At the ML-HSE06 level, SrDyAlGeO6 [#216] (remark: 4f levels left out) shows a predicted band-gap energy of 5.80 eV.
At the ML-r2SCAN with hybrid band edges level, a-Lu0.7Al0.3O1.5 on InGaAs2 (remark: a learned potential made the glass; this method failed a lab check) shows a CBO (Lu0.7Al0.3O1.5 relative to InGaAs2) of 2.82 eV.